{"compound": "InSbO3", "space_group": "Aea2, No. 41", "method": "ML-r2SCAN", "vibrational Helmholtz energy A_vib at 298 K [meV atom⁻¹]": 24}
{"compound": "CaBiF5", "space_group": "Cc, No. 9", "method": "ML-r2SCAN", "maximum polar LO phonon wavenumber [cm^-1]": 518}
{"compound": "YNb3Ru4", "space_group": "R-3m, No. 166", "method": "ML-r2SCAN", "ε″ (interband, 1.25 eV)": 32}
{"compound": "KNF6", "space_group": "R-3, No. 148", "method": "ML-r2SCAN", "C11 [GPa]": 27}
{"compound": "Ca9La3CoCu3Ni25", "space_group": "P2/m", "method": "ML-r2SCAN", "ε″ (interband, 5 eV)": 5.4}
{"compound": "Y2HfO5", "space_group": "Cmcm", "method": "ML-r2SCAN", "magnetic moment [μB/atom]": 0.00}
{"compound": "Ac3SbO7", "space_group": "C2221, No. 20", "method": "ML-r2SCAN and HSE06", "n_max − n_min": 0.02}
{"compound": "ordered Ta0.75Nb0.25Ge5", "space_group": "Pmmm, No. 47", "method": "ML-r2SCAN", "density of states at the Fermi level [per eV per atom]": 0.26}
{"compound": "CaNi2O3", "space_group": "Immm, No. 71", "system": "at 300 K", "method": "ML-r2SCAN+U", "median relaxation time τ of the heat carriers [ps]": 10}
{"compound": "CsNiBr3", "space_group": "P63/mmc, No. 194", "method": "ML-r2SCAN+rVV10 and r2SCAN", "maximum polar LO phonon wavenumber [cm^-1]": 213}
{"compound": "GeAs2", "space_group": "Pmc21, No. 26", "system": "arsenic monovacancy, in the growth that favours it most", "method": "ML-r2SCAN with HSE06 band edges", "remark": "further charges may be stable", "E_f(q = 0, EF = E_VBM) [eV]": 1.8}
{"compound": "Mg3OSe2", "space_group": "Cc, No. 9", "system": "oxygen-on-selenium antisite, in the growth that favours it most", "method": "ML-r2SCAN+rVV10 with HSE06 band edges", "remark": "further charges may be stable", "E_f(q = 0, EF = E_VBM) [eV]": 1.0}